ML-r²SCAN+rVV10 gives Tl2BaSiS4 (P-421c) (temperature: 300) a mean κ_lat at room temperature with no phonon–isotope scattering (r2SCAN phonon BTE) of 0.47 W/m-K.

ML-r²SCAN+rVV10 gives the vanadium rhenium sulfide VReS4 (Pmma) (temperature: 300) a mean κ_lat at room temperature with no phonon–isotope scattering (r2SCAN phonon BTE) of 56 W/m-K.